* La3MgTa3 (Cmcm): ML-DFT (r2SCAN) imaginary dielectric function ε2 (interband only) at 3 eV 12
* Ta2Pd9Ag (P-3m1): ML-DFT (r2SCAN) imaginary dielectric function ε2 (interband only) at 3 eV 22
* NbPtGa (P-62m): ML-DFT (r2SCAN) imaginary dielectric function ε2 (interband only) at 3 eV 18
* TaRe3C2 (P-6m2): ML-DFT (r2SCAN) imaginary dielectric function ε2 (interband only) at 3 eV 22
* La3MgZn (Cmcm): ML-DFT (r2SCAN) imaginary dielectric function ε2 (interband only) at 3 eV 8
* Ba6Zn3In12Ga23Au12 (R-3m): ML-DFT (r2SCAN) imaginary dielectric function ε2 (interband only) at 3 eV 13
* RbBa4Y3Mg2Pt8 (R-3m): ML-DFT (r2SCAN) imaginary dielectric function ε2 (interband only) at 3 eV 9
* Zr2TiNi (P4mm): ML-DFT (r2SCAN) imaginary dielectric function ε2 (interband only) at 3 eV 14